Surrogate-model predictions for possibly hypothetical materials (not first-principles results):

formula  symmetry  case  method  ionisation energy [eV]
ordered In1.5Al0.5O3(21-31) surface  R-3  -  ML-r²SCAN+rVV10  5.9
Al2CuBi2Te3Se2  C2/c  (130) surface  ML-r2SCAN  4.9